Estimates for ideal, clean interfaces

Pm-3m SmRh(100)/I4_1/a BaWO4(001) | estimated r2SCAN+rVV10 (remark: this method failed a lab check: work of separation) | interfacial work of separation 1.41 J/m2